Surrogate-model predictions

estimated HSE06 gives Si on Zr's site next to Sn on Zr's site in monoclinic ZrO2 [P21/c] a pair binding energy for a Fermi level at the host's own trapped hole's level of 0.16 eV.

ML-estimated HSE06 predicts that the first-neighbour pair formed by Re substituting for Mg and the Ti-on-Mg substitution in rock-salt MgO has a reaction energy gain for Re_Mg(+1) + Ti_Mg(+1) → Re_Mg–Ti_Mg(+2) of -0.15 eV.